Estimates for ideal, clean interfaces

Within ML-estimated r²SCAN+rVV10, Fm-3m Pd(100) on Pnma Ni2Si(101) is found to have a W_sep of 4.12 J m-2.
Within ML-estimated r²SCAN+rVV10, cubic GaSb(111)B with a L12 Ni₃Si(111) overlayer (remark: this method failed a lab check: work of separation) is found to have a W_sep of 2.16 J m-2.
Within ML-estimated r²SCAN+rVV10, Pm-3m ThTe(110) on P-3m1 Sb2Te(0001) is found to have a W_sep of 1.21 J m-2.
Within ML-estimated r²SCAN+rVV10, P63/mmc Pm(0001) on Pm-3m YZn(110) is found to have a W_sep of 2.14 J m-2.
Within ML-estimated r²SCAN+rVV10, V-terminated V₂AlC(0001) (211 MAX structure) with a K(110) overlayer (remark: this method has passed no lab check, and failed one on pairs that react) is found to have a W_sep of 1.04 J m-2.
perovskite GdScO₃(100) with a cubic CoAl(110) overlayer was studied in ML-estimated r²SCAN+rVV10 (remark: this method failed a lab check: work of separation), where its W_sep equals 1.51 J m-2.
Within ML-estimated r²SCAN+rVV10, Fm-3m Rh(111) on Pm-3m KZnF3(100) (remark: this method failed a lab check: work of separation) is found to have a W_sep of 1.05 J m-2.
I4/mmm WSi2(001) on Fm-3m K2Pt(111) was studied in ML-estimated r²SCAN+rVV10 (remark: this method failed a lab check: work of separation), where its W_sep equals 1.91 J m-2.
Within ML-estimated r²SCAN+rVV10, F-43m BN(100) on R-3 SbI3(10-11) is found to have a W_sep of 0.44 J m-2.
orthorhombic Y₃Ge₅(001) with a cubic Ir₃Ge₇(100) overlayer was studied in ML-estimated r²SCAN+rVV10, where its W_sep equals 2.03 J m-2.
cubic TbNiSb(110) with a rutile RuO₂(110) overlayer was studied in ML-estimated r²SCAN+rVV10 (remark: this method failed a lab check: work of separation), where its W_sep equals 2.94 J m-2.
hexagonal Tc(101̄0) with a tetragonal TaMoN(001) overlayer was studied in ML-estimated r²SCAN+rVV10, where its W_sep equals 2.97 J m-2.
Within ML-estimated r²SCAN+rVV10, ferroelectric orthorhombic ZrO₂(210) with a hexagonal V₂AlC(0001) overlayer (remark: this method failed a lab check: work of separation) is found to have a W_sep of 2.1 J m-2.
cubic ScAs(100) with a tetragonal Sn(100) overlayer was studied in ML-estimated r²SCAN+rVV10, where its W_sep equals 0.85 J m-2.
Within ML-estimated r²SCAN+rVV10, fcc Co(100) with a body-centered tetragonal In(101) overlayer is found to have a W_sep of 2.57 J m-2.
P6/mmm NdGa2(0001) on Fm-3m Cs2TeBr6(111) was studied in ML-estimated r²SCAN+rVV10 (remark: this method failed a lab check: work of separation), where its W_sep equals 1.73 J m-2.